# Predictions of a model fitted to DFT (not first-principles results)

| crystal | symmetry | functional | result |
|---|---|---|---|
| Au2CuMn | Pmmm | ML-r2SCAN | Fermi velocity vF (rms) 8.7 ×10⁵ m/s |
| Mg2O7Ta2 | Cmcm | ML-r2SCAN | 66 component of the elastic stiffness tensor in Voigt notation 58.8 GPa |